Q: What does ML-r²SCAN+rVV10 give for S7Sr5 (P-1)?
A: The shear modulus is 22 GPa.

Q: What does ML-HSE06 with spin–orbit coupling give for the In0.5625Al0.4375As0.75Sb0.25/In0.125Al0.875As0.125Sb0.875 interface, pseudomorphic on InP(110) (remark: this method failed a lab check)?
A: The electron barrier from the first layer into the second is 0.2 eV.

Task: estimate the ML-HSE result for Al2V3InO9 (P21/c).
Answer: electronic permittivity 4.2

Q: What does ML-r²SCAN+rVV10 give for BrC10FFr10N2OS (P-1)?
A: The formation energy is -0.6 eV per atom.

Task: estimate the ML-HSE06 with spin-orbit coupling where it matters, over all directions result for Ag3CaGa3Sn3Te10 (P21/c).
Answer: mean electron effective mass 0.4 electron masses

Q: What does ML-r²SCAN give for F6SnSr (F-43m)?
A: The static dielectric constant is 4.7.

Q: What does ML-r²SCAN give for the (110) LuN4SrTa2 surface (Imma)?
A: The work function is 2.0 eV.

Q: What does ML-r²SCAN give for the (001) As2Ca2S7 surface (C2/m)?
A: The surface energy is 0.1 J/m².

Task: estimate the ML-r²SCAN result for Ag4Se4Zr (I-42m).
Answer: shear modulus 12 GPa

Q: What does ML-r²SCAN give for CdCsErTe3 (Cmcm)?
A: The hole mass is 0.5 m_e.

Q: What does ML-r²SCAN give for SrPdSe (P213)?
A: The bulk modulus is 57 GPa.

Task: estimate the ML-r²SCAN result for amorphous Al0.72Si0.19Ta0.09Ox (remark: a learned potential made the glass).
Answer: predicted gap with tail states 4.1 eV

Q: What does ML-r²SCAN give for amorphous magnesium gallium oxynitride (Mg0.57Ga0.43O0.869N0.231) (remark: a learned potential made the glass)?
A: The formation energy is -2.1 eV/atom.

Q: What does an ML model of a dielectric-dependent hybrid with spin–orbit coupling give for the AgNbO3/Ba0.5Sr0.5TiO3 interface, pseudomorphic on GdScO3(001) (remark: this method failed a lab check)?
A: The electron barrier from the first layer into the second is 0.5 eV.

Task: estimate the ML-r²SCANh result for NbRbTe2 (P63/mmc).
Answer: electronic permittivity 11

Q: What does ML-r²SCAN give for Mn5S8 (P-3m1)?
A: The plasma frequency is 2.1 eV.

Task: estimate the ML-r²SCAN+rVV10 with HSE06 band edges result for Pt3Sn (111) bonded to β-gallia-type Al2O3 (100).
Answer: electron barrier 3.4 eV

Task: estimate the ML-r²SCAN result for AuZn on ZnO(10-10).
Answer: interface energy 0.7 J/m²

Task: estimate the ML-r²SCAN+rVV10 result for Cmcm NaAlF4(010) on Imma Ca3GeO(121) (remark: this method failed a lab check).
Answer: work of separation 0.7 J/m²

Task: estimate the ML-r²SCAN+rVV10 result for CeK3Np2Se6 (C2/m).
Answer: mean electron effective mass 0.7 electron masses

Q: What does ML-r²SCAN, quasi-harmonic to first order give for BN3Zr4 (Pm-3m)?
A: The mean linear thermal expansion at 300 K by r2SCAN is 7 10⁻⁶/K.

Task: estimate the ML-r²SCAN result for Co9Hf6Mn2Ni12Si4Zn3 (P-4m2).
Answer: plasma frequency 2.9 eV

Q: What does ML-r²SCAN+rVV10 give for the WSi2 (110)/1L-PdSe2 contact?
A: The unrelaxed work of separation is 2.4 J/m².

Task: estimate the ML-r²SCAN result for an amorphous SiO2/HfO2 stack with a layer of polonium oxide (remark: a learned potential made the glass; this method failed a lab check; the HfO2 is largely crystalline).
Answer: threshold shift -0.84 V